Compound & Symmetry & Functional & Result \\
\hline
Hf$_2$Al$_5$Co$_2$Ir$_2$Au & P4/mbm, tetragonal & ML-r2SCAN meta-GGA & Drude plasma frequency 3.37 eV \\
V5W3Se14 & P63/m & ML-r2SCAN, from the Fermi surface & ⟨ω$_p$⟩ 0.43 eV \\